compound & symmetry & system & functional & remark & result \\
\hline
LuOF & R-3m & Lu_i, in the growth that favours it most & ML-r²SCAN with HSE06 band edges & further charges may be stable & formation energy with the Fermi level at midgap 1.59 eV \\
Zn2TeSe & P3m1 & O_Se, in the growth that favours it most & ML-r²SCAN+rVV10 with HSE06 band edges & further charges may be stable & formation energy with the Fermi level at midgap 1.28 eV \\
LiCu2PSe4 & I-4 & Fe on Li's site & an ML model of the study of a defect (r²SCAN+rVV10, against HSE06's band edges) & further charges may be stable & mid-gap defect formation energy in the most favourable chemical-potential limit 0.90 eV \\
Mg6OS5 & C2/m & Mg_i, in the growth that favours it most & ML-r²SCAN with HSE06 band edges & further charges may be stable & formation energy with the Fermi level at midgap 2.10 eV \\
AsSF & P2_1/m & Te_F, in the growth that favours it most & ML-r²SCAN+rVV10 with HSE06 band edges & further charges may be stable & formation energy with the Fermi level at midgap 1.56 eV \\
In7AlSb8 & F-43m & Ag_In & an ML model of the study of a defect (r²SCAN+rVV10, against HSE06's band edges) & further charges may be stable & mid-gap defect formation energy in the most favourable chemical-potential limit 1.25 eV \\
ZnAl2O4 & Fd-3m & Ho_Zn, in the growth that favours it most & ML-r²SCAN with HSE06 band edges & further charges may be stable & formation energy with the Fermi level at midgap 1.17 eV \\
CdCN2 & P6_3/mmc & Zn_Cd, in the growth that favours it most & ML-r²SCAN with HSE06 band edges & further charges may be stable & formation energy with the Fermi level at midgap 0.90 eV \\
Cd4Te3S & Pmn2_1 & In_Cd & an ML model of the study of a defect (r²SCAN+rVV10, against HSE06's band edges, with one trapped carrier's self-interaction removed) & further charges may be stable & mid-gap defect formation energy in the most favourable chemical-potential limit -0.11 eV \\
CaSc2O4 & Cmcm & H_i, in the growth that favours it most & ML-r²SCAN with HSE06 band edges & further charges may be stable & formation energy with the Fermi level at midgap 0.24 eV \\
ZnAl4As4S & R3m & V_Zn, in the growth that favours it most & ML-r²SCAN with HSE06 band edges & further charges may be stable & formation energy with the Fermi level at midgap 1.05 eV \\
Ga4GeSb2Te & I-42m & Mg_Ga, in the growth that favours it most & ML-r²SCAN+rVV10 with HSE06 band edges & further charges may be stable & formation energy with the Fermi level at midgap 1.00 eV \\
MgGa2Se4 & Pnma & F_Se, in the growth that favours it most & ML-r²SCAN with HSE06 band edges & further charges may be stable & formation energy with the Fermi level at midgap 1.27 eV \\
Ba3(BO3)P & P6_3/mmc & Be_B, in the growth that favours it most & ML-r²SCAN with HSE06 band edges & further charges may be stable & formation energy with the Fermi level at midgap 0.13 eV \\
Ba2GaNbO6 & Fm-3m & H_i & an ML model of the study of a defect (r²SCAN, against HSE06's band edges) & further charges may be stable & mid-gap defect formation energy in the most favourable chemical-potential limit 1.15 eV \\
Ag2MgSiTe4 & I-42m & V_Si, in the growth that favours it most & ML-r²SCAN+rVV10 with HSE06 band edges & further charges may be stable & formation energy with the Fermi level at midgap 2.17 eV \\
Y2MoO6 & P4_2/mnm & Co_Y, in the growth that favours it most & ML-r²SCAN with HSE06 band edges & further charges may be stable & formation energy with the Fermi level at midgap 1.17 eV \\
CdInPS & R3m & Cl_S & an ML model of the study of a defect (r²SCAN+rVV10, against HSE06's band edges) & further charges may be stable & mid-gap defect formation energy in the most favourable chemical-potential limit 0.01 eV \\
BaBeO2 & Cmce & interstitial Au & an ML model of the study of a defect (r²SCAN, against HSE06's band edges) & further charges may be stable & mid-gap defect formation energy in the most favourable chemical-potential limit 4.22 eV \\
La2O2Te & I4/mmm & F on O's site, in the growth that favours it most & ML-r²SCAN with HSE06 band edges & further charges may be stable & formation energy with the Fermi level at midgap -0.76 eV \\
Cd3SiHg3Se6S2 & P4/mmm & Cd on Hg's site, in the growth that favours it most & ML-r²SCAN with HSE06 band edges & further charges may be stable & formation energy with the Fermi level at midgap -0.06 eV \\
K2Te & Fm-3m & As_Te, in the growth that favours it most & ML-r²SCAN+rVV10 with HSE06 band edges & further charges may be stable & formation energy with the Fermi level at midgap 0.84 eV \\
Mg2SiO4 & Pnma & Sc on O's site, in the growth that favours it most & ML-r²SCAN with HSE06 band edges & further charges may be stable & formation energy with the Fermi level at midgap 3.85 eV \\
Cd2SnP2Se & I-4m2 & Tl_P, in the growth that favours it most & ML-r²SCAN+rVV10 with HSE06 band edges & further charges may be stable & formation energy with the Fermi level at midgap 1.72 eV \\
Al17O21N3 & P1 & interstitial O, in the growth that favours it most & ML-r²SCAN with HSE06 band edges & further charges may be stable & formation energy with the Fermi level at midgap 6.47 eV \\
Sr2Zn2As3 & C2/m & C_As, in the growth that favours it most & ML-r²SCAN with HSE06 band edges & further charges may be stable & formation energy with the Fermi level at midgap 3.24 eV \\
Ba2SrCa10Mg5S18 & P2_1/c & V_Ba, in the growth that favours it most & ML-r²SCAN+rVV10 with HSE06 band edges & further charges may be stable & formation energy with the Fermi level at midgap 0.54 eV \\
CuCrZrS4 & P4_122 & Se_S & an ML model of the study of a defect (r²SCAN, against HSE06's band edges) & further charges may be stable & mid-gap defect formation energy in the most favourable chemical-potential limit 0.14 eV \\
cubic antiperovskite Mg3SbN & - & H_i & an ML model of the study of a defect (r²SCAN+rVV10, against HSE06's band edges) & further charges may be stable & mid-gap defect formation energy in the most favourable chemical-potential limit 1.49 eV \\
ReTe2 & P-1 & Be_i & an ML model of the study of a defect (r²SCAN+rVV10, against HSE06's band edges) & further charges may be stable & mid-gap defect formation energy in the most favourable chemical-potential limit 2.27 eV \\
TiO2 & I4_1/amd & N_O, in the growth that favours it most & ML-r²SCAN with HSE06 band edges & further charges may be stable & formation energy with the Fermi level at midgap 2.25 eV \\
Ba4CdO5 & I4/m & O_i, in the growth that favours it most & ML-r²SCAN with HSE06 band edges & further charges may be stable & formation energy with the Fermi level at midgap 0.69 eV \\